Task: estimate the ML-r2SCAN result for trigonal Ni₁₆Fe₄Cr₂V₈P₃ (P3m1).
Answer: reflectance (450 nm) 58.0 %

Q: What does ML-r2SCAN give for hexagonal intermetallic ScNi₂Al₃ (P6/mmm)?
A: The reflectance (450 nm) is 45.8 %.

Q: What does ML-r2SCAN give for Ca3Au3Al8 (Immm)?
A: The reflectance (450 nm) is 59.9 %.

Q: What does ML-r2SCAN give for trigonal NiFeSrBS (P321)?
A: The reflectance (450 nm) is 39.3 %.